Estimated by a model fitted to DFT

Within ML-estimated r2SCAN+rVV10, the YbIn (110)/NaCl (100) interface (remark: this method failed a lab check: work of separation) is found to have a W_sep of 0.4 J m-2. Within ML-estimated r2SCAN+rVV10, Ga(010) on Ti-ended Ti5Si3(10−11) (Mn5Si3 structure) (remark: this method has passed no lab check, and failed one on pairs that react) is found to have a W_sep of 3.1 J m-2. the AlGaN2 (110) [wurtzite (10-10)]/Cu3PSe4 (110) interface was studied in ML-estimated r2SCAN+rVV10, where its W_sep equals 0.9 J m-2. the Pd4S (100)/Ti2O3 (01-12) interface was studied in ML-estimated r2SCAN+rVV10, where its W_sep equals 2.5 J m-2. Within ML-estimated r2SCAN+rVV10, the YNiBi (110)/ZnSnSb2 (110) interface is found to have a W_sep of 1.8 J m-2. Within ML-estimated r2SCAN+rVV10, R-3m SrCN2(01-12) on P-31m Li2ZrF6(10-11) is found to have a W_sep of 0.5 J m-2. Within ML-estimated r2SCAN+rVV10, the MgAg (100)/ScPt3 (100) interface is found to have a W_sep of 3.6 J m-2. Within ML-estimated r2SCAN+rVV10, Pnma AlO2H(100) on Pm-3m CsAu(100) is found to have a W_sep of 0.3 J m-2.